# Surrogate-model predictions for known or invented materials

[ML-r2SCAN and r2SCAN+rVV10] zinc beryllium selenide (Zn₄BeSe₅) in I4̄: static relative permittivity = 9.1